Surrogate-model predictions

| compound | case | functional | pair binding energy for neutral defects (positive if bound) [eV] |
|---|---|---|---|
| diamond (C) | Fe interstitial neighboring a substitutional vanadium dopant | ML-HSE06 hybrid DFT | 2.42 |